Formula & Space group & Method & Smallest principal plasma frequency [eV] \\
\hline
tetragonal Pd₃Ag₂Al & P4/mmm & ML-r2SCAN & 5.61 \\
trigonal Zn₁₂Co₃Pd₂PtW₆ & P3̄m1 & ML-r2SCAN & 2.08 \\
tetragonal BaFeSb & P4/nmm & ML-r2SCAN & 0.75 \\
LaRhAl2 & Cmcm & ML-r2SCAN & 3.31 \\
Mn2SbP & P-6m2 & ML-r2SCAN & 3.55 \\
hexagonal Sc₆CuAs₂ & P6̄2m & ML-r2SCAN & 1.54 \\
tetragonal TiCuAu₄ & P4/mmm & ML-r2SCAN & 4.28 \\
Ta5Pt4Sn & P4/mmm & ML-r2SCAN & 3.42 \\
tetragonal YCuIrSi₂ & I4̄m2 & ML-r2SCAN & 4.09 \\
monoclinic Y₅Zn & C2/m & ML-r2SCAN & 1.52 \\
monoclinic AgPtCl₆ & C2/c & ML-r2SCAN+rVV10 & 0.44 \\
monoclinic Sr₃LaInGe & C2/m & ML-r2SCAN & 0.82 \\